Rough figures, taken from calculations and perturbed at random

Compound	Case	Theory	Pair binding energy (neutral defects, isolated defects minus complex) [eV]
monoclinic HfO2	substitutional Nb on the Hf site next to substitutional In on the Hf site	approximate HSE	3.92